Rough figures, taken from calculations and perturbed at random

crystal & case & method & remark & thermodynamic charge transition level (-1/-3) from the valence band [eV] \\
\hline
monoclinic HfO2 & Sr on the Hf site next to interstitial F & approximate HSE06 & Sr_Hf–F_i(-1) can rearrange into a lower defect; the host may rearrange around Sr_Hf–F_i(-1); Sr_Hf–F_i can rearrange into a lower defect & 1.99 \\